Approximate values from a learned model for known or invented materials (not first-principles results):

ML-r²SCAN predicts that Al8 Co5 Ge1 Lu1 (Pmma) has a vibrational free energy (100 K) of 44.4 meV/atom.